According to ML-r2SCAN+SOC, O2H8Br3CdN [P21/c] has a CB spin-splitting coefficient α of 0.0000 eV Å. According to ML-r2SCAN+SOC, KLi2Ga2CoHgF14 [P4mm] has a CB spin-splitting coefficient α of 0.0631 eV Å.